Estimates, from a fitted model

Table. ML-estimated thermal conductivity [W m⁻¹ K⁻¹].
CoCu$_{3}$Sn$_{2}$O$_{6}$ | 3.6
Ba6Li5ScGe3S16 | 1.1
CsTb(MoO$_{4}$)$_{2}$ | 2.2
KNa2YS4O11 | 1.5
Se$_{9}$O$_{4}$ | 2.0
Yb9Rh4Ni | 3.1
Na2ZrSeO6 | 2.9
SrAg$_{2}$S$_{2}$ | 1.1